Estimated by a model fitted to DFT

| compound | case | method | binding energy E_b ((Sn_{Ge}-F_{i}) (q = -1) from Sn_{Ge} (q = 0) + F_{i} (q = -1), energy released on pairing) [eV] |
|---|---|---|---|
| Ge | defect pair of Sn at a substitutional site and F at an interstitial site | ML-predicted DFT-HSE06 | -0.01 |